{"compound": "NiP₂O₄", "space_group": "P1, triclinic", "method": "ML-r2SCAN+U", "C44 [GPa]": 28.6}
{"compound": "sodium lanthanum sulfide NaLaS₂", "space_group": "P6₃/mmc, hexagonal", "method": "ML-r2SCAN meta-GGA", "max. phononic bandgap width [1/cm]": 7}
{"compound": "SnVO(PO₄)", "space_group": "P1̄, triclinic", "system": "(001) surface plane, from the bulk band edges", "method": "ML-r2SCAN+U", "electron affinity (EA) [eV]": 3.66}
{"compound": "niobium germanide NbGe₄", "space_group": "R3̄m, rhombohedral", "method": "ML-r2SCAN meta-GGA", "imaginary part of the dielectric constant due to interband transitions at 2 eV": 27.1}
{"compound": "LaMg₂Ga intermetallic", "space_group": "F4̄3m, cubic", "method": "ML-r2SCAN meta-GGA", "DOS(EF) [per eV per atom]": 0.285}
{"compound": "NiZn₂(PO₄)₂", "space_group": "P1̄, triclinic", "method": "ML-HSE06 hybrid DFT", "predicted Eg (with SOC) [eV]": 5.15}
{"compound": "Y₂AuRh intermetallic", "space_group": "P4/mmm, tetragonal", "system": "(102) surface plane", "method": "ML-r2SCAN meta-GGA", "half the trace of the surface stress tensor (tensile positive) [N/m]": 1.77}
{"compound": "PdAgAu₆ intermetallic", "space_group": "C2/m, monoclinic", "method": "ML-r2SCAN meta-GGA", "Poisson's coefficient ν": 0.422}
{"compound": "calcium lanthanum copper oxide Ca₃La₂Cu₇O₁₀", "space_group": "I4/mmm, tetragonal", "method": "ML-r2SCAN shifted to the HSE06 gap", "Abbe coefficient": 8.6}
{"compound": "NbZrPdPt intermetallic", "space_group": "I4̄m2, tetragonal", "method": "ML-r2SCAN meta-GGA", "wavelength of the reflectance dip [nm]": 418}
{"compound": "cesium terbium chromium oxide Cs₅TbCr₄O₁₆", "space_group": "I4₁/a, tetragonal", "method": "ML-r2SCAN shifted to the HSE06 gap", "refractive index for 589 nm light polarised parallel to the c-axis": 1.97}
{"compound": "Ta₄Mn₃Co₂Os₄Ru₃", "space_group": "Pmmm, orthorhombic", "method": "ML-r2SCAN meta-GGA", "spectral reflectance R(λ) at 650 nm [%]": 55.1}
{"compound": "AcSb", "space_group": "Cm", "method": "ML-r2SCAN+rVV10", "DOS(EF) [per eV per atom]": 0.0444}
{"compound": "BaY3N4", "space_group": "Pm-3m", "method": "ML-r2SCAN meta-GGA", "Fermi-surface rms average of vF [×10⁵ m/s]": 3.36}
{"compound": "SrVGa₄Cu₃S₉", "space_group": "R3m, rhombohedral", "method": "ML-r2SCAN meta-GGA", "E_bind of the hole polaron [meV]": 44}
{"compound": "copper(100) deposited on copper selenophosphate (110)", "method": "ML-r2SCAN+rVV10", "closest atomic contact across the interface [Å]": 2.35}